None of the values below was calculated or measured; each is a machine-learned estimate of what the named method would yield. Some random noise has been added.

Estimated neutral complex binding energy for an extra Mo atom on the monolayer and one Re atom in place of a host W atom on neighbouring sites in single-layer WS2 (ML-estimated HSE): 2.1 eV.
We report the ML-estimated r²SCAN dopant segregation energy (best interface site relative to the semiconductor interior, negative if the interface is preferred) for the Tm/SiGe (100) heterointerface hosting an extra Au atom between lattice sites (remark: an idealized interface) as about -3.57 eV.
Entry for the Nb interstitial at the junction of Y3Ge5 and Si (111) (remark: an idealized interface): ML-estimated r²SCAN segregation energy = -0.4 eV.
Turning to Co (0001) on Sn-terminated SrSnO3 (010) with C at 0.45 monolayer coverage between them (remark: not checked against measurements), the ML-estimated r²SCAN relaxed separation energy per unit area amounts to 1.9 J/m².
If you need the binding energy E$_b$ for neutral pair from neutral constituents (energy cost of separating the pair) for the Co$_{i}$–Br$_{Ge}$ center in zinc blende Si$_{0.5}$Ge$_{0.5}$ (alloy in an ordered configuration), ML-estimated HSE gives 1.74 eV.
For the N interstitial at the plane of contact between W (bcc) and Ge (100) (remark: an idealized interface), ML-estimated r²SCAN gives the segregation energy (best interface site versus semiconductor bulk, negative values favour pile-up) as about -2.3 eV.
Here the film-substrate work of separation (including relaxation, with the impurity remaining on the surface where it is more stable) for In (101) on MgB2 (10-11) with an amount of O equivalent to 0.43 ML between them (remark: this method has passed no lab check, and failed one on pairs that react) is given by ML-estimated r2SCAN+rVV10 as 0.9 J/m².
For the In (101)/NaF (001) stack with a sheet density of 3.5e14 Mg atoms per cm² between the layers (remark: not checked against measurements), the work of separation (relaxed separated slabs minus the joined interface, per unit area, with the impurity on its preferred side) expected from ML-estimated r²SCAN is 0.3 J/m².
